Surrogate-model predictions

formula  symmetry  case  functional  result
zincite (ZnO)  -  iron-gallium pair (Feᵢ–Ga_Zn)  ML-predicted HSE06  binding energy Eb ((Ga_Zn-Feᵢ)[+] formed from Ga_Zn[+] + Feᵢ[0], > 0 is attractive) -0.08 eV
4H-SiC  P63mc  As on Si's site next to Ba on Si's site  estimated HSE06  binding energy Eb ((As_Si-Ba_Si)[+] formed from As_Si[+] + Ba_Si[0], > 0 is attractive) 0.33 eV
rutile SnO₂  P4₂/mnm, #136  yttrium-aluminum pair (Y_Sn–Al_Sn)  ML-predicted HSE06  binding energy Eb (Fermi energy at the valence band edge, > 0 is attractive) 0.77 eV
cubic GaAs  -  manganese-nickel pair (Mnᵢ–Ni_Ga)  surrogate HSE06  binding energy Eb (Fermi energy at the conduction band edge, > 0 is attractive) 0.29 eV